* amorphous Bi10Se56Te34: ML-r2SCAN+rVV10 (remark: a learned potential made the glass) elastic modulus 17.4 GPa
* amorphous C95N5 at 2.608 g/cm³: ML-r2SCAN+rVV10 (remark: a learned potential made the glass) elastic modulus 401 GPa